Estimates, from a fitted model

Columns: ML-estimated thermal conductivity [W/(cm K)]; ML-estimated volume per atom [Å³]; ML-estimated Debye temperature θ_D [K]
Co2VSe4: 0.0173 17.58 250
CdS0.86Se0.14: 0.0500 25.2 210
chalcopyrite BeP2Si: 0.61 16.52 660
NaTe2F13: 0.0121 14.80 210
CoV2S4: 0.0358 15.94 390
Ca1.004Mg0.982Fe0.0104Zn0.0006Mn0.003C2O6: 0.056 10.60 580
P0.5N0.5: 0.480 13.00 530
DyNbSe4: 0.0133 24.1 220
RbYF4: 0.0252 16.74 310
Gd3FeO6: 0.0356 13.84 400
Y3Si2S6ClO2: 0.0149 20.2 330
Sc1.5Yb0.5Si2O7 (C2/m): 0.052 11.87 610
NaLuTe2O8: 0.0304 12.31 370
CdAl2SnSe6: 0.0102 26.7 210
KGa2AgSe4 (I-42d): 0.0075 26.4 180
GaN0.3As0.7: 0.099 18.80 380